Surrogate-model predictions

δ-Ni2Si(101)/tetragonal W2B(101) was studied in ML-r²SCAN+rVV10, where its W_sep equals 5.11 J m⁻².
monoclinic NbSb2(10-1)/hexagonal WS2(0001) was studied in ML-r²SCAN+rVV10 (remark: this method failed a lab check: work of separation), where its W_sep equals 0.29 J m⁻².
P42/mnm GeO2(110) on Fmmm Rb2P3(111) was studied in ML-r²SCAN+rVV10, where its W_sep equals 0.87 J m⁻².
tetragonal Sn(110)/cubic NaF(100) was studied in ML-r²SCAN+rVV10 (remark: this method failed a lab check: work of separation), where its W_sep equals 0.22 J m⁻².
Cmce Ga(111) on Pbcn W2C(101) was studied in ML-r²SCAN+rVV10, where its W_sep equals 3.45 J m⁻².
cubic YSe(100)/rhombohedral Th3N4(0001) was studied in ML-r²SCAN+rVV10 (remark: this method failed a lab check: work of separation), where its W_sep equals 1.06 J m⁻².
Within ML-r²SCAN+rVV10, P63/m PrBr3(11-20) on P63/mmc Na3Sb(0001) is found to have a W_sep of 0.32 J m⁻².
Within ML-r²SCAN+rVV10, tetragonal AgInSe2(103)/rhombohedral CuInO2(01-12) is found to have a W_sep of 0.87 J m⁻².
β′-NbRu(110)/orthorhombic Ni3B(010) was studied in ML-r²SCAN+rVV10, where its W_sep equals 5.24 J m⁻².
cubic RuAl(100)/fcc Ag(110) was studied in ML-r²SCAN+rVV10, where its W_sep equals 2.86 J m⁻².
Fm-3m YH2(110) on Cmcm CaAg(010) was studied in ML-r²SCAN+rVV10, where its W_sep equals 1.47 J m⁻².
P63/mmc Zr(0001) on P63/mmc WS2(0001) was studied in ML-r²SCAN+rVV10 (remark: this method failed a lab check: work of separation), where its W_sep equals 2.36 J m⁻².
Within ML-r²SCAN+rVV10, Os(0001) on Sc-ended ScB2(11−21) (aluminium diboride structure) (remark: this method has passed no lab check, and failed one on pairs that react) is found to have a W_sep of 3.08 J m⁻².
Within ML-r²SCAN+rVV10, trigonal BaMg2Bi2(10-11)/scheelite-type CaZnF4(101) is found to have a W_sep of 1.08 J m⁻².
Within ML-r²SCAN+rVV10, Fm-3m Rh(100) on Amm2 BaTiO3(100) (remark: this method failed a lab check: work of separation) is found to have a W_sep of 1.89 J m⁻².
Within ML-r²SCAN+rVV10, rhombohedral LiRhO2(0001)/hexagonal GaS(0001) is found to have a W_sep of 0.36 J m⁻².
orthorhombic TiGe2(111)/orthorhombic Ag3Sn(100) was studied in ML-r²SCAN+rVV10, where its W_sep equals 1.2 J m⁻².
Within ML-r²SCAN+rVV10, La(001) on C(111) (diamond structure) (remark: this method failed its lab check) is found to have a W_sep of 1.73 J m⁻².
P-62m Pd2Ge(10-10) on Cmc21 Ge2ON2(110) was studied in ML-r²SCAN+rVV10 (remark: this method failed a lab check: work of separation), where its W_sep equals 1.77 J m⁻².
Within ML-r²SCAN+rVV10, hexagonal PtSn(10-10)/hexagonal ZnO(11-20) (remark: this method failed a lab check: work of separation) is found to have a W_sep of 0.96 J m⁻².
P-6m2 NbN(10-11) on Fm-3m Yb(111) was studied in ML-r²SCAN+rVV10, where its W_sep equals 2.28 J m⁻².
cubic TiRu(110)/hexagonal Ru(0001) was studied in ML-r²SCAN+rVV10, where its W_sep equals 5.15 J m⁻².
Within ML-r²SCAN+rVV10, cubic ZnAl2O4(110)/half-Heusler LiAlSi(110) is found to have a W_sep of 1.76 J m⁻².
γ′-Cu3Al(100)/tetragonal NbAs(103) was studied in ML-r²SCAN+rVV10, where its W_sep equals 2.1 J m⁻².